These calculated values have been blurred a little, so none is exact

monoclinic hafnium oxide, complex formed by C replacing O and Ti replacing Hf (C(O)–Ti(Hf)) / approximate HSE06 (remark: some electrons of C_O–Ti_Hf(-3) may be the host's own) / E(-2/-3) - E_VBM: 4.74 eV